# Estimates from a network trained on simulations (not simulated directly)

Ca3Zn/amorphous zirconia by ML-r2SCAN meta-GGA (remark: a learned potential made the glass) -> work per unit area to separate the interface without relaxation 3.35 J m-2
crystalline Ni3W/amorphous hafnium silicate, with 2 O/nm² at the interface by ML-r2SCAN meta-GGA (remark: a learned potential made the glass) -> work per unit area to separate the interface without relaxation 1.56 J m-2
crystalline TiC on amorphous ZrO2 with 2 O/nm² between them by ML-r2SCAN meta-GGA (remark: a learned potential made the glass) -> work per unit area to separate the interface without relaxation 4.61 J m-2
crystalline NbTaN2/amorphous silica by ML-r2SCAN meta-GGA (remark: a learned potential made the glass) -> work per unit area to separate the interface without relaxation 0.54 J m-2